Neural-network predictions for possibly hypothetical materials (not simulated directly):

ML-r2SCAN shifted to the HSE06 gap run on Ag1 F6 Rb2 Yb1 (space group R-3, #148) finished: theoretical maximum power conversion efficiency of a 0.5 μm thick solar cell from direct absorption = 0.0 %
ML-r2SCAN shifted to the HSE06 gap run on MgBeO2 (space group P63mc) finished: theoretical maximum power conversion efficiency of a 0.5 μm thick solar cell from direct absorption = 0.0 %